Surrogate-model predictions

Pnma BeAl$_2$O$_4$(100) covered by R$\bar{3}$m Ba$_3$Nb$_2$O$_8$(0001) was studied in estimated r²SCAN+rVV10, where its W$_{sep}$ equals 2.1 J/m2. Within estimated r²SCAN+rVV10, Fm$\bar{3}$m Na$_2$O(110) covered by P6$_3$/mmc Ti(10$\bar{1}$1) (remark: this method failed a lab check: work of separation) is found to have a W$_{sep}$ of 2.1 J/m2. Ta(110) on WC-ended W2C(110) (ζ-Fe2N structure) was studied in estimated r²SCAN+rVV10 (remark: this method has passed no lab check, and failed one on pairs that react), where its W$_{sep}$ equals 5.2 J/m2. Within estimated r²SCAN+rVV10, Pbcm PbO(100) covered by P6$_3$/mmc Re(0001) (remark: this method failed a lab check: work of separation) is found to have a W$_{sep}$ of 1.1 J/m2. Within estimated r²SCAN+rVV10, Pm-3m TbZn(110) on Fm-3m TaN(100) is found to have a W$_{sep}$ of 2.4 J/m2. I-42d CuInSe2(110) on F-43m LiAlGe(110) was studied in estimated r²SCAN+rVV10, where its W$_{sep}$ equals 1.5 J/m2. Within estimated r²SCAN+rVV10, Pnma Ir$_2$Si(001) covered by P$\bar{6}$2m TaN(10$\bar{1}$0) is found to have a W$_{sep}$ of 4 J/m2. Within estimated r²SCAN+rVV10, P4/mmm MnGa(001) covered by Fm$\bar{3}$m ZrN(100) is found to have a W$_{sep}$ of 2.2 J/m2. I4/mcm TiSb2(112) on P-4m2 Ga2AsP(100) [zincblende (110)] was studied in estimated r²SCAN+rVV10 (remark: this method failed a lab check: work of separation), where its W$_{sep}$ equals 1.4 J/m2. Cmcm LaRh(001) covered by Fm$\bar{3}$m Rh(100) was studied in estimated r²SCAN+rVV10, where its W$_{sep}$ equals 3.8 J/m2. Within estimated r²SCAN+rVV10, R$\bar{3}$m PtCoO$_2$(0001) covered by P6/mmm ThNi$_2$(0001) is found to have a W$_{sep}$ of 5.4 J/m2. Pa$\bar{3}$ MgTe$_2$(110) covered by P$\bar{3}$m1 Ba$_3$MgNb$_2$O$_9$(11$\bar{2}$0) was studied in estimated r²SCAN+rVV10, where its W$_{sep}$ equals 0.8 J/m2.